Calculated results with some random noise added

Q: What does approximate HSE06 give for the Sr_Hf-V_O complex in ferroelectric orthorhombic HfO2?
A: The binding energy (Fermi level at the conduction band's bottom) is -0.02 eV.

Q: What does approximate HSE06 give for the Al_Y-F_O complex in bixbyite Y2O3?
A: The pair binding energy for a Fermi level at the conduction band's bottom is -0.22 eV.

Task: estimate the approximate HSE06 result for Mg substituting for Ti next to a H interstitial in anatase (TiO2) (remark: the host may rearrange around Mg_Ti–H_i(+2); the host may rearrange around Mg_Ti(+1)).
Answer: pair binding energy at total charge +2 0.46 eV

Task: estimate the approximate HSE06 result for a H atom at an interstitial site in silicon.
Answer: thermodynamic charge transition level (+1/-1) from the valence band 0.8 eV

Task: estimate the approximate HSE06 result for interstitial H beside a Ge_Al substitution in α-Al2O3.
Answer: 0/-1 level relative to the VBM 5.94 eV

Task: estimate the approximate HSE06 result for substitutional N on the As site next to Sn at a site normally held by Ga in zinc-blende GaAs (space group F-43m).
Answer: binding energy with the Fermi level at mid-gap -0.06 eV

Q: What does approximate HSE06 give for a vacant O site and Al on the Sn sublattice on neighbouring sites in cassiterite (SnO2)?
A: The association energy for Al_Sn(-1) + v_O(+2) → Al_Sn–v_O(+1) is 1.48 eV.

Task: estimate the approximate HSE06 result for the Sn_In-V_Ga pair in CuAu-I ordered InGaAs2 (space group P-4m2) (an ordered alloy) (remark: Sn_In–v_Ga can rearrange into a lower defect).
Answer: -1/-2 level relative to the VBM 0.17 eV

Q: What does approximate HSE06 give for the Sr_La-Y_La complex in hexagonal La2O3 (remark: the host may rearrange around Sr_La–Y_La(+1))?
A: The energy lowering upon pairing, Sr_La(0) + Y_La(+1) → Sr_La–Y_La(+1) is 0.12 eV.

Task: estimate the approximate HSE06 result for tungsten on the indium site next to zinc substituting for indium in bixbyite In2O3.
Answer: binding energy with the Fermi level at the conduction band's bottom 1.31 eV

Task: estimate the approximate HSE06 result for substitutional carbon on the silicon sublattice paired with nitrogen substituting for carbon in 4H-SiC (space group P63mc).
Answer: ε(+1/0) above the valence band maximum 2.09 eV

Task: estimate the approximate HSE06 result for substitutional zirconium on the silicon sublattice next to an extra, interstitial fluorine atom in alpha-quartz SiO2 (remark: Zr_Si–F_i(+1) can rearrange into a lower defect; Zr_Si–F_i can rearrange into a lower defect; the host may rearrange around Zr_Si–F_i(+1)).
Answer: ε(+1/0) referenced to the valence band edge 0.29 eV

Task: estimate the approximate HSE06 result for La on Ca's site next to La on Ca's site in CaF2 (space group Fm-3m) (remark: the host may rearrange around La_Ca–La_Ca(-2); the host may rearrange around La_Ca(-1)).
Answer: defect-pair binding energy for La_Ca(-1) + La_Ca(-1) → La_Ca–La_Ca(-2) 0.77 eV

Q: What does approximate r2SCAN give for Au(i) in the +1 charge state in bixbyite Sc2O3?
A: The migration enthalpy (in all three dimensions) is 1.53 eV.

Task: estimate the approximate HSE06 result for As on N's site next to Mn on Ga's site in wurtzite GaN.
Answer: fixed-charge binding energy for As_N(0) + Mn_Ga(0) → As_N–Mn_Ga(0) 0.92 eV

Task: estimate the approximate HSE06 result for W at an In site beside substitutional Ga on the Zn sublattice in InGaZnO4 (space group P2/m) (an ordered alloy) (remark: Ga_Zn–W_In(+4) may not be converged).
Answer: transition level above valence band (+4/+3) 1.83 eV